# Machine-learning estimates for real and hypothetical materials

[ML-r2SCAN with HSE06 band edges] NaZnP (space group P63/mmc), Na vacancy (remark: further charges may be stable): (+/0) donor level above the valence band = 0.0 eV
[ML-r²SCAN] SbZr electrode on Al2O3 (remark: a learned potential made the glass; this method failed a lab check): effective work function of the metal on the dielectric = 4.0 eV
[ML-r²SCAN] SrTi4(TaO4)6 (space group R-3): mh* = 6 m₀
[ML-r2SCAN+rVV10 with HSE06 band edges] MgSnAs2 (space group I-42d), Li on Mg's site, in the growth that favours it most (remark: further charges may be stable): energy of defect formation with the Fermi level at the gap centre = 0.6 eV
[ML-r2SCAN+rVV10] melt-quenched amorphous Te51As27Si22 (remark: a learned potential made the glass): mass per unit volume = 4.7 g cm⁻³
[ML-HSE06 + spin-orbit coupling] Si0.0625Ge0.9375/In0.4375Al0.0625Ga0.5As on In0.25Al0.75As(001) (remark: this method failed a lab check): CBO (In0.4375Al0.0625Ga0.5As − Si0.0625Ge0.9375) = -0.1 eV
[ML-r²SCAN] melt-quenched amorphous Al2O3-SiO2-La2O3 (30.9 mol% Al2O3 and 16.2 mol% La2O3, balance SiO2) (remark: a learned potential made the glass): ΔEf = -3.2 eV/atom
[ML-r2SCAN+rVV10 with HSE06 band edges] Cu2MgSiSe4 (010)/hexagonal BN (0001): VBO (Cu2MgSiSe4 − BN) = 1.1 eV
[ML-r2SCAN+rVV10 with HSE06 band edges] TaB (111) contact to RbAgO (101) (remark: this method failed a lab check): n-type Schottky barrier height = 0.6 eV
[ML-r2SCAN+rVV10] monolayer SnSe on CuZn(110): unrelaxed work of adhesion = 1.0 J m⁻²
[ML-r2SCAN+rVV10] melt-quenched amorphous ZrO2-SnO2-WO3 (24 mol% SnO2 and 8 mol% WO3, balance ZrO2) (remark: a learned potential made the glass): energy of formation = -3.1 eV/atom
[ML-r²SCAN] (111) ThPd surface (space group Pnma): work function φ = 3.2 eV